Estimated by a model fitted to DFT

When the nearest-neighbour configuration of interstitial Cu and a single Cr interstitial in monoclinic HfO2 is calculated with surrogate HSE06 (remark: shallow levels aren't counted), the depth of the +6/+5 level below the CBM is 5.02 eV.